Estimated by a model fitted to DFT

{"formula": "4H-SiC", "sg": "P63mc", "case": "Ag on Si's site next to P on Si's site", "xc": "estimated HSE06", "remark": "shallow levels aren't counted", "(-/2-) CTL above the VBM [eV]": 2.07}
{"formula": "monoclinic HfO2", "case": "Li_Hf–Sr_Hf", "xc": "ML-HSE06", "remark": "shallow levels aren't counted", "(-/3-) CTL above the VBM [eV]": 1.66}
{"formula": "m-ZrO2", "case": "Ge_Zr–Fe_i", "xc": "ML-predicted HSE06", "E_bind (positive = bound) for Ge_Zr (q = +1) + Fe_i (q = +3) ⇌ (Ge_Zr–Fe_i) (q = +4) [eV]": 0.37}
{"formula": "As1 Ga1", "case": "Hf_Ga–P_As", "xc": "ML-predicted HSE06", "E_bind (positive = bound) for neutral defects [eV]": 0.04}
{"formula": "hexagonal La2O3", "sg": "P-3m1", "case": "C on La's site next to interstitial vanadium (V, which isn't a vacancy)", "xc": "ML-predicted HSE06", "E_bind (positive = bound) for C_La (q = -3) + vanadium_i (q = 0) ⇌ (C_La–vanadium_i) (q = -3) [eV]": 3.39}
{"formula": "cubic diamond (C)", "case": "S_C–O_i", "xc": "ML-predicted HSE06", "E_bind (positive = bound) for S_C (q = +1) + O_i (q = -2) ⇌ (S_C–O_i) (q = -1) [eV]": 4.49}
{"formula": "Si", "case": "interstitial manganese diffusion, q = +2", "xc": "ML-estimated r²SCAN", "migration barrier [eV]": 0.84}
{"formula": "α-Al2O3", "sg": "R-3c, no. 167", "case": "Be_Al–Va_O", "xc": "ML-estimated HSE06", "remark": "shallow levels aren't counted", "(+/0) CTL above the VBM [eV]": 4.38}
{"formula": "Ga1 In1 O4 Zn1", "sg": "P2/m, no. 10", "case": "Sr_In–Va_Ga, an ordered alloy", "xc": "ML-predicted HSE06", "E_bind (positive = bound) for Sr_In (q = -1) + Va_Ga (q = -2) ⇌ (Sr_In–Va_Ga) (q = -3) [eV]": -0.27}
{"formula": "beta-Si3N4", "case": "Be_Si–C_i", "xc": "estimated HSE06", "E_bind (positive = bound) for neutral defects [eV]": 5.44}
{"formula": "Ga1 N1", "case": "Mg_Ga–Y_Ga", "xc": "estimated HSE06", "remark": "shallow levels aren't counted", "(0/-) CTL above the VBM [eV]": 0.21}
{"formula": "zinc-blende SiGe", "sg": "F-43m", "case": "N on Ge's site next to P on Si's site, an ordered alloy", "xc": "ML-HSE06", "E_bind (positive = bound) for N_Ge (q = -1) + P_Si (q = +1) ⇌ (N_Ge–P_Si) (q = 0) [eV]": 1.22}
{"formula": "zircon-type HfSiO4", "case": "Zn_Hf–Zn_Hf", "xc": "estimated HSE06", "remark": "shallow levels aren't counted", "(2-/3-) CTL above the VBM [eV]": 1.93}
{"formula": "B1 N1", "sg": "F-43m, no. 216", "case": "Ta_B–Va_N", "xc": "ML-predicted HSE06", "remark": "shallow levels aren't counted", "(2+/+) CTL above the VBM [eV]": 2.09}
{"formula": "wurtzite BeO", "sg": "P63mc", "case": "Na on Be's site next to interstitial C", "xc": "estimated HSE06", "remark": "shallow levels aren't counted", "(0/-) CTL above the VBM [eV]": 4.92}
{"formula": "c-In2O3", "case": "N_O–Be_i", "xc": "ML-estimated HSE06", "remark": "shallow levels aren't counted", "(4+/3+) CTL above the VBM [eV]": 0.75}
{"formula": "Ca1 F2", "sg": "Fm-3m, no. 225", "case": "interstitial palladium diffusion, fluorite-type, q = +2", "xc": "estimated r²SCAN", "migration barrier [eV]": 1.98}
{"formula": "alpha-quartz SiO2", "sg": "P3221, no. 154", "case": "B_Si–Zn_Si", "xc": "ML-predicted HSE06", "E_bind (positive = bound) for B_Si (q = -1) + Zn_Si (q = -2) ⇌ (B_Si–Zn_Si) (q = -3) [eV]": -1.76}
{"formula": "Al1 As1", "case": "Mg_Al–Zn_Al", "xc": "estimated HSE06", "remark": "shallow levels aren't counted", "(-/2-) CTL above the VBM [eV]": 0.28}
{"formula": "rutile TiO2", "sg": "P42/mnm, no. 136", "case": "Mg_Ti–Ta_Ti", "xc": "ML-estimated HSE06", "E_bind (positive = bound) for Mg_Ti (q = -2) + Ta_Ti (q = 0) ⇌ (Mg_Ti–Ta_Ti) (q = -2) [eV]": 0.07}
{"formula": "wurtzite ZnO", "sg": "P63mc", "case": "Cu on Zn's site next to interstitial Cl", "xc": "surrogate HSE06", "remark": "shallow levels aren't counted", "(+/0) CTL above the VBM [eV]": 1.84}
{"formula": "beta-Ga2O3", "case": "P_O–Va_O", "xc": "estimated HSE06", "E_bind (positive = bound) for neutral defects [eV]": 0.63}
{"formula": "ordered Hf0.5Zr0.5O2", "sg": "Pc, no. 7", "case": "La_Hf–Zr_O, an ordered alloy", "xc": "ML-HSE06", "E_bind (positive = bound) for neutral defects [eV]": 3.8}
{"formula": "wurtzite AlN", "sg": "P63mc", "case": "Ca on Al's site next to Mo on Al's site", "xc": "ML-HSE06", "remark": "shallow levels aren't counted", "(+/0) CTL above the VBM [eV]": 2.43}
{"formula": "MgO", "sg": "Fm-3m", "case": "Sn on Mg's site next to interstitial N", "xc": "ML-predicted HSE06", "remark": "shallow levels aren't counted", "(+/0) CTL above the VBM [eV]": 4.93}
{"formula": "Ge1 O2", "sg": "P42/mnm, no. 136", "case": "interstitial antimony diffusion, rutile, q = +5", "xc": "ML-predicted HSE06", "migration barrier [eV]": 2.11}
{"formula": "In1 P1", "case": "As_In–La_In", "xc": "ML-estimated HSE06", "E_bind (positive = bound) for As_In (q = 0) + La_In (q = 0) ⇌ (As_In–La_In) (q = 0) [eV]": 0.34}
{"formula": "cubic Sc2O3", "sg": "Ia-3", "case": "Mg on Sc's site next to interstitial F", "xc": "ML-predicted HSE06", "E_bind (positive = bound) for Fermi energy at mid-gap [eV]": -0.09}